Estimates from a network trained on simulations for materials that may not exist (not first-principles results)

When Sc₄Ta₂Ga₃N₃ in No. 15 is calculated with ML-r²SCAN, the Drude plasma frequency is 2.80 eV.